H2Si3O7 in Cmc21, temperature: 300
functional: ML-r²SCAN
average lattice thermal conductivity κL at 300 K without isotope scattering (Boltzmann transport equation, r2SCAN): 3.6 W/mK